Machine-learning estimates, not calculations

{"compound": "film of rhombohedral Ti2O3(01-12) on monoclinic MoO2(100)", "method": "ML-estimated r2SCAN+rVV10", "work of separation [J/m²]": 3.48}
{"compound": "film of hexagonal Mg(10-11) on rhombohedral RbSmS2(10-14)", "method": "ML-estimated r2SCAN+rVV10", "remark": "this method failed a lab check: work of separation", "work of separation [J/m²]": 0.75}
{"compound": "film of hexagonal Ti2InN(0001) on monoclinic Pt6Si5(001)", "method": "ML-estimated r2SCAN+rVV10", "work of separation [J/m²]": 4.78}
{"compound": "I-42d CuGaSe2(101) on I-42d ZnGeAs2(101)", "method": "ML-estimated r2SCAN+rVV10", "work of separation [J/m²]": 0.63}